Estimates for ideal, clean interfaces

## Fm-3m AcH2(111) on P6/mmm YGa2(11-20)
ML-estimated r2SCAN+rVV10 results
W_sep: 1.96 J/m^2

## Pm-3m TiIr3(111)/Pm-3m ScPt3(111)
ML-estimated r2SCAN+rVV10 results
W_sep: 5.27 J/m^2

## F-43m BP(111)B on P21/c PrCuS2(001)
ML-estimated r2SCAN+rVV10 results
W_sep: 1.15 J/m^2

## F-43m SiGe(110)/I41/amd ScVO4(101)
ML-estimated r2SCAN+rVV10 results
W_sep: 0.88 J/m^2

## Pm-3m LaPd3(100)/Fm-3m Pt(100)
ML-estimated r2SCAN+rVV10 results
W_sep: 3.97 J/m^2

## P63mc CdSe(0001)A/R-3m RbLaS2(0001)
ML-estimated r2SCAN+rVV10 results
W_sep: 0.21 J/m^2

## Pt3Sn(111) bonded to ZrSi(210)
ML-estimated r2SCAN+rVV10 results
remark: this method has passed no lab check, and failed one on pairs that react
W_sep: 3.4 J/m^2

## R-3m Bi2Te3(0001) on Fdd2 Sr3As4(010)
ML-estimated r2SCAN+rVV10 results
W_sep: 0.43 J/m^2